formula; space group; case; method; work function [eV]
Ni9C2O4; P-3c1; (10-11) surface; ML-DFT-r2SCAN; 4.7
(331)-oriented Ti₂FeIr surface; Fm-3m; -; ML-DFT-r2SCAN; 4.0
Y7Sn3C2; I4/mmm; (111) surface; ML-DFT-r2SCAN; 3.3
(10-12)-oriented cobalt monophosphide surface; P6₃/mmc; -; ML-DFT-r2SCAN; 5.1
(201)-oriented Gd₃InSi surface; Cmmm; -; ML-DFT-r2SCAN; 3.5
(001)-oriented Y₇ZrMnBe₇Si₈ surface; P-4m2; -; ML-DFT-r2SCAN; 2.7
MgFeGeAs2Se; Cmm2; (110) surface; ML-DFT-r2SCAN; 4.7
(116)-oriented Ca₅In₉AgPtRh₄ surface; P-4m2; -; ML-DFT-r2SCAN; 3.7